Estimates for ideal, clean interfaces

{"formula": "Fm-3m HfN(100) on Immm Nb3B4(101)", "xc": "ML-predicted r2SCAN+rVV10", "work of separation [J/m²]": 3.4}
{"formula": "Ni3Sn4(001) on an YPd3(110) substrate", "xc": "ML-predicted r2SCAN+rVV10", "work of separation [J/m²]": 2.8}
{"formula": "Mg(0001) on a NdPt2(100) substrate", "xc": "ML-predicted r2SCAN+rVV10", "work of separation [J/m²]": 2.4}
{"formula": "PbBr2(001) on a RbTmS2(0001) substrate", "xc": "ML-predicted r2SCAN+rVV10", "work of separation [J/m²]": 0.3}
{"formula": "TiRu(100) on a NiB(110) substrate", "xc": "ML-predicted r2SCAN+rVV10", "work of separation [J/m²]": 5.3}
{"formula": "Sb(0001) on top of IrO2(100)", "xc": "ML-predicted r2SCAN+rVV10", "remark": "this method has passed no lab check, and failed one on pairs that react", "work of separation [J/m²]": 1.3}
{"formula": "I4/mcm Ta2B(211) on P63mc GaN(10-10)", "xc": "ML-predicted r2SCAN+rVV10", "remark": "this method failed a lab check: work of separation", "work of separation [J/m²]": 2.9}
{"formula": "PtAl(100) on a Nb(100) substrate", "xc": "ML-predicted r2SCAN+rVV10", "work of separation [J/m²]": 4.2}
{"formula": "CoSi2(111) on a Hf(10-11) substrate", "xc": "ML-predicted r2SCAN+rVV10", "work of separation [J/m²]": 4.1}
{"formula": "Ti3Se4(10-10) on a MgRh2O4(110) substrate", "xc": "ML-predicted r2SCAN+rVV10", "remark": "this method failed a lab check: work of separation", "work of separation [J/m²]": 2.9}
{"formula": "ZnSiAs2(110) on a NaLuS2(10-14) substrate", "xc": "ML-predicted r2SCAN+rVV10", "work of separation [J/m²]": 0.5}
{"formula": "Ta2GaC(0001) on a MoP(0001) substrate", "xc": "ML-predicted r2SCAN+rVV10", "work of separation [J/m²]": 6.4}
{"formula": "PtTe(0001) on a Na2Se(110) substrate", "xc": "ML-predicted r2SCAN+rVV10", "remark": "this method failed a lab check: work of separation", "work of separation [J/m²]": 0.4}
{"formula": "Ag(111) on a PtSi(101) substrate", "xc": "ML-predicted r2SCAN+rVV10", "work of separation [J/m²]": 2.2}
{"formula": "TiAl(101) on top of HfSiO4(101)", "xc": "ML-predicted r2SCAN+rVV10", "remark": "this method failed a lab check: a work of adhesion's change between two substrates", "work of separation [J/m²]": 1.8}
{"formula": "Y4C5(010) on a LaTaO4(011) substrate", "xc": "ML-predicted r2SCAN+rVV10", "remark": "this method failed a lab check: work of separation", "work of separation [J/m²]": 1.6}
{"formula": "MgTe(10-10) on a cubic C(111) substrate", "xc": "ML-predicted r2SCAN+rVV10", "work of separation [J/m²]": 1.5}
{"formula": "ScF3(110) on a LaInO3(001) substrate", "xc": "ML-predicted r2SCAN+rVV10", "work of separation [J/m²]": 1.8}
{"formula": "V3B4(001) on a V3Sb(110) substrate", "xc": "ML-predicted r2SCAN+rVV10", "work of separation [J/m²]": 6}
{"formula": "IrO2(100) on a LaCuO3(01-12) substrate", "xc": "ML-predicted r2SCAN+rVV10", "work of separation [J/m²]": 2.4}
{"formula": "Ni(100) on a LaB6(111) substrate", "xc": "ML-predicted r2SCAN+rVV10", "work of separation [J/m²]": 3}
{"formula": "Pt(100) on a cubic ZnS(110) substrate", "xc": "ML-predicted r2SCAN+rVV10", "remark": "this method failed a lab check: work of separation", "work of separation [J/m²]": 1.9}
{"formula": "Ca(001) on Zr-ended ZrB2(0001) (aluminium diboride structure)", "xc": "ML-predicted r2SCAN+rVV10", "remark": "this method has passed no lab check, and failed one on pairs that react", "work of separation [J/m²]": 2}
{"formula": "hexagonal Co(0001) on a TaC(100) substrate", "xc": "ML-predicted r2SCAN+rVV10", "work of separation [J/m²]": 3.1}
{"formula": "NbO(100) on an ErAs(100) substrate", "xc": "ML-predicted r2SCAN+rVV10", "work of separation [J/m²]": 2.7}
{"formula": "GaAs(100) on a Li2Te(111) substrate", "xc": "ML-predicted r2SCAN+rVV10", "work of separation [J/m²]": 0.5}
{"formula": "CaZrO3(100) on a cubic CdS(100) substrate", "xc": "ML-predicted r2SCAN+rVV10", "work of separation [J/m²]": 0.7}
{"formula": "Au(001) on Sr-ended SrZrO3(010) (orthorhombic perovskite structure)", "xc": "ML-predicted r2SCAN+rVV10", "remark": "this method failed a lab check: a work of adhesion's change between two substrates", "work of separation [J/m²]": 0.9}
{"formula": "Pm-3m KTaO3(110) on Fm-3m CaS(100)", "xc": "ML-predicted r2SCAN+rVV10", "work of separation [J/m²]": 0.8}
{"formula": "K3OI(110) on a hexagonal CdSe(11-20) substrate", "xc": "ML-predicted r2SCAN+rVV10", "work of separation [J/m²]": 0.3}
{"formula": "Ag3Sn(100) on a CaSO4(100) substrate", "xc": "ML-predicted r2SCAN+rVV10", "remark": "this method failed a lab check: work of separation", "work of separation [J/m²]": 0.4}
{"formula": "PdHg(110) on a LiCoO2(10-14) substrate", "xc": "ML-predicted r2SCAN+rVV10", "remark": "this method failed a lab check: work of separation", "work of separation [J/m²]": 0.9}